All results below come from a machine-learned surrogate that estimates what the named method would give; none is a calculation or measurement. Some random noise has been added.

[ML-predicted hybrid DFT (HSE06)] The complex binding energy (sum of the two neutral formation energies minus that of the neutral pair) for the product of an added Ta atom on top of the layer falling into a vacant Te site in 1L MoTe2 is 1.31 eV.
For substitutional Au on the Zn site complexed with substitutional Ta on the Zn site (AuZn–TaZn) in zinc-blende ZnTe, the binding energy (positive if they attract) (between neutral defects) at the ML-predicted hybrid DFT (HSE06) level of theory is 2.28 eV.
The short answer is that the ML-predicted hybrid DFT (HSE06) Eb for neutral defects (energy cost of separating the pair) for a complex of fluorine at an interstitial site and bromine incorporated on the oxygen sublattice (Fᵢ–Br_O) in hafnon (HfSiO₄) is about 4.3 eV.
Going by ML-predicted hybrid DFT (HSE06), the binding energy (neutral pair relative to its separate neutral parts, positive if bound) for the O adatom paired with a single O atom replacing Se at nearest-neighbour distance in 1L WSe2 should be -0.2 eV.
Q: What is the ML-predicted hybrid DFT (HSE06) E_bind (positive = bound) for neutral defects for a Mg substitutional on Hf paired with a Ni substitutional on Hf in HfSiO4 (I4_1/amd, tetragonal)? A: 0.81 eV.
The short answer is that the ML-predicted hybrid DFT (HSE06) binding energy (positive = bound) for neutral pair from neutral constituents for hydrogen on the oxygen site neighboring interstitial chlorine (H_O–Clᵢ) in sinoite (Si₂N₂O) is 2.4 eV.
Next is the Fe–In complex (Fe(i)–In(Zn)) in zinc-blende ZnSe, where ML-predicted hybrid DFT (HSE06) puts the binding energy (positive if they attract) (between neutral defects) at 0.7 eV.
Next is the F_O–S_O complex in cuprite (dicopper oxide), where ML-predicted hybrid DFT (HSE06) puts the binding energy for neutral pair from neutral constituents (energy cost of separating the pair) at 1.1 eV.
Here the defect-defect binding energy for an adsorbed Ru atom adjacent to Nb on the Mo sublattice in 1L MoS2 (remark: all defects neutral) is given by ML-predicted hybrid DFT (HSE06) as about 1.58 eV.
Result for the complex formed by substitutional Mg on the Cd site and interstitial Sc in zinc-blende CdTe, ML-predicted hybrid DFT (HSE06) level, binding energy E_b (neutral defects, energy cost of separating the pair): 0.5 eV.
Checked the ML-predicted hybrid DFT (HSE06) complex binding energy (isolated defects minus complex) for neutral pair from neutral constituents for B on Si's site next to interstitial Ru in Si2N2O (Cmc21) and got 5.2 eV.
